Neural-network predictions for real and hypothetical materials.

| Crystal | Functional | Remark | Static dielectric constant |
|---|---|---|---|
| amorphous IGTO (In:Ga:Sn = 42:38:20) | ML-r²SCAN | a learned potential made the glass | 14.3 |